Learned estimates of DFT results for known or invented materials (not simulated directly):

Calculations on HgCu2SiS4 (Pmn2_1, No. 31) with ML-DFT-r2SCAN yield a maximum energy harvesting figure of merit of 2.25 GPa. Calculations on SnCdMg4S6 (P2_1, No. 4) with ML-DFT-r2SCAN yield a maximum energy harvesting figure of merit of 2.29 GPa. Calculations on La2NHTe (I-4m2, No. 119) with ML-DFT-r2SCAN yield a maximum energy harvesting figure of merit of 1.12 GPa. Calculations on HgAl2Te4 (I-4) with ML-r2SCAN+rVV10 and r2SCAN yield a maximum energy harvesting figure of merit of 0.34 GPa. With ML-DFT-r2SCAN, we obtain for Be2TeSe (I-42d, No. 122) a maximum energy harvesting figure of merit of 0.98 GPa. With ML-r2SCAN and PBEsol+U, we obtain for VTiLaSe4 (Cm, No. 8) a maximum energy harvesting figure of merit of 1.67 GPa. Calculations on CsSrAsO3 (P3) with ML-r2SCAN and PBEsol+U yield a maximum energy harvesting figure of merit of 0.76 GPa. Calculations on VTiCrSe4 (Cm, No. 8) with ML-r2SCAN and PBEsol+U yield a maximum energy harvesting figure of merit of 0.74 GPa. With ML-DFT-r2SCAN, we obtain for LaAsS4 (P6_222, No. 180) a maximum energy harvesting figure of merit of 0.04 GPa. With ML-DFT-r2SCAN, we obtain for ZnCd2Se3 (Imm2, No. 44) a maximum energy harvesting figure of merit of 0.39 GPa. With ML-r2SCAN+U+rVV10 and HSE06, we obtain for BiVCs2Sb2F12 (P1, No. 1) a maximum energy harvesting figure of merit of 1.86 GPa. Calculations on P2Te2O9 (Cc) with ML-DFT-r2SCAN yield a maximum energy harvesting figure of merit of 1.44 GPa.